formula, symmetry, functional, density of electronic states at ε_F [per eV per atom]
PtGa, "Pm-3m, cubic", ML-DFT-r2SCAN, 0.310
ScAl2Si, I4/mmm, ML-DFT-r2SCAN, 0.303